Estimates from a network trained on simulations for real and hypothetical materials:

When barium-site lanthanum in monoclinic MnAsBa (P2_1/c) is calculated with ML-r²SCAN with HSE06 band edges (remark: further charges may be stable), the (1+/0) CTL above the VBM is 0.99 eV.

We ran an ML model of an optimally tuned hybrid with spin-orbit coupling on MgAlZnPSe2 (C2/m) and found that its estimated VBM–CBM gap is 2.96 eV.

When rhombohedral KYPt4 (R-3m) is calculated with ML-DFT-r2SCAN, the estimated VBM–CBM gap is 0.00 eV.

We ran ML-DFT-HSE06 on Ni on Ge's site in ZnGeP2 (I-42d) (remark: further charges may be stable) and found that its acceptor ionization energy (0/1−) is 0.36 eV.

We ran ML-r²SCAN+rVV10 with HSE06 band edges on a ZnGa2O4 (100)/Si (110) junction, lattice match 2 and found that its barrier height for holes going from ZnGa2O4 to Si is -3.40 eV.

We ran ML-DFT-r2SCAN on Mg in Ti at 600 K and found that its Gibbs free energy of grain boundary segregation is -0.17 eV.

When monoclinic Cd3V2S8 (P2/m) (temperature: 300) is calculated with ML-DFT-r2SCAN, the isotropic average of the lattice thermal conductivity tensor at 300 K without isotopic disorder (phonon Boltzmann equation, r2SCAN meta-GGA) is 0.96 W/m·K.

When a Zr2InN (0001)/ScBO3 (10-11) Schottky contact is calculated with ML-r²SCAN+rVV10 with HSE06 band edges (remark: this method failed a lab check), the electron barrier height is 1.37 eV.

When Se-Ga-S-Ge glass (28 at.% Ga, 17 at.% S and 10 at.% Ge, balance Se) is calculated with ML-r²SCAN+D3 (remark: a learned potential made the glass), the energy of formation (E_form) is -0.50 eV per atom.

When scandium-site samarium in cubic scandium sesquioxide (Ia-3) is calculated with ML-r²SCAN with HSE06 band edges (remark: further charges may be stable; 4f levels left out), the (1+/0) CTL above the VBM is 0.49 eV.

We ran ML-DFT-r2SCAN on the (01-12) surface of NaAgGa2O4 (P-3m1) and found that its IP is 5.00 eV.

When an AlN (10-10)/CeO2 (110) junction is calculated with ML-r²SCAN+rVV10 with HSE06 band edges, the barrier height for holes going from AlN to CeO2 is 1.21 eV.

We ran ML-DFT-r2SCAN on tetragonal TcPdOTe (P4/nmm) and found that its compression modulus is 83 GPa.

We ran ML-DFT-r2SCAN on rhombohedral ScGa2In2 (R-3m) (remark: without LO-TO splitting) and found that its maximum zone-center phonon frequency (no LO-TO splitting) is 228 cm⁻¹.

When P4/nmm AgLaOS(001) on P-3m1 CaMg2Bi2(0001) is calculated with ML-r²SCAN+rVV10 (remark: this method failed a lab check), the W_sep is 1.45 J m-2.

When amorphous N84B16 is calculated with ML-DFT-r2SCAN (remark: a learned potential made the glass), the mass density (ρ) is 2.87 g cm⁻³.

When the ZnCdS (Zn fraction 0.3125)–GaAs0.375P0.5625Sb0.0625 heterointerface on a (110) GaAs0.875Sb0.125 substrate is calculated with ML-HSE06+SOC (remark: this method failed a lab check), the barrier height for holes going from Zn0.3125Cd0.6875S to GaAs0.375P0.5625Sb0.0625 is -1.43 eV.

When the amorphous ZrO2–NiSi3 interface is calculated with ML-DFT-r2SCAN (remark: a learned potential made the glass), the unrelaxed interfacial separation energy per unit area is 1.87 J m-2.

We ran ML-r²SCAN with hybrid band edges on amorphous PTaO5 on monolayer WSe2 (remark: a learned potential made the glass; this method failed a lab check) and found that its barrier height for electrons going from WSe2 to PTaO5 is 0.18 eV.

When ScSiON glass (24 at.% Sc, 16.7 at.% Si, 39.1 at.% O and 20.2 at.% N) is calculated with ML-DFT-r2SCAN (remark: a learned potential made the glass), the energy of formation (E_form) is -2.65 eV per atom.

We ran ML-RPBE on rhombohedral WB6O12(0001) surface (R-3) and found that its adsorption energy of atomic hydrogen at the GGA-RPBE level is 0.66 eV.

We ran ML-r²SCAN+U on triclinic NiV11O18 (P1) and found that its compression modulus is 209 GPa.

When rhombohedral CuRhAl2 (R-3m) is calculated with ML-DFT-r2SCAN, the estimated VBM–CBM gap is 0.00 eV.

When rhombohedral Cu2CdAl3PS5 (R-3m) (at 300 K) is calculated with ML-DFT-r2SCAN, the isotopically pure lattice thermal conductivity is 4.9 W/m·K.